# Properties predicted by machine learning for known or invented materials (not simulated directly)

When the (201̄) surface plane of nickel strontium oxide NiSr₄O₅ [C2/m, monoclinic] is calculated with ML-r2SCAN meta-GGA, the VBM depth below vacuum is 3.28 eV.